Estimated by a model fitted to DFT

formula  system  functional  migration barrier [eV]
ordered ferroelectric Hf0.5Zr0.5O2  Ta_i diffusion, +2 charge state  estimated r2SCAN  2.32
zinc-blende BN  Pt_i diffusion, neutral  ML-predicted r2SCAN  1.5